Values estimated by a neural network.

We ran ML-r2SCAN+rVV10 on Pt(001) on Ta-ended Ta2N(0001) (ε-Fe2N structure) (remark: this method failed a lab check) and found that its W_sep is 6.4 J/m². We ran ML-r2SCAN and r2SCAN+rVV10 on BeNH (P-3m1) and found that its electronic part of the relative permittivity (ε_el) is 3.3. When a Vac_Ge^{0} center in tetragonal LaNi2Ge3 (I4/mmm) (Ge-rich growth conditions) is calculated with ML-DFT (r2SCAN), the formation energy E_f is 1.6 eV. We ran ML-r2SCAN+rVV10 on monoclinic Hg2PBrCl (C2/m) and found that its predicted band gap is 1.7 eV. We ran ML-HSE06+SOC on the interface of Zn0.125Cd0.6875Mg0.1875S with MgSSe (Se content 12.5%) on a (001) InP substrate (remark: this method failed a lab check) and found that its hole barrier from Zn0.125Cd0.6875Mg0.1875S into MgS0.875Se0.125 is 0.5 eV. When AuRe on amorphous SiO2 is calculated with ML-DFT (r2SCAN) (remark: a learned potential made the glass), the W_sep (unrelaxed) is 0.1 J/m². When the interface of LaScO3 with SrHfO3 on a (001) KTa0.75Nb0.25O3 substrate is calculated with an ML model of a dielectric-dependent hybrid+SOC (remark: this method failed a lab check), the electron barrier from LaScO3 into SrHfO3 is -0.4 eV. When amorphous Fe65Ta35 oxide is calculated with ML-r2SCAN+rVV10 (remark: a learned potential made the glass), the ρ is 6.5 g/cm3. When the (100) surface of RbHSO4 (P21/c) (from the bulk band edges) is calculated with ML-DFT (r2SCAN), the VBM depth below vacuum is 7.2 eV. We ran ML-DFT (r2SCAN) on orthorhombic Y2Zn3Ga (Fmmm) and found that its formation energy is -0.5 eV per atom. When rhombohedral AgNiO2 (10-17) (R-3m) is calculated with ML-DFT (r2SCAN), the E_vac − E_F is 5.0 eV. We ran ML-r2SCAN+rVV10 on Cmcm HfGe2(010) on Fm-3m CaF2(110) (remark: this method failed a lab check) and found that its W_sep is 0.9 J/m².